Output of a DFT surrogate for real and hypothetical materials.

We ran ML-r2SCAN+U on S4(P4O13)(PO4)(P2O7) [P-1, No. 2] and found that its predicted band gap is 0.73 eV.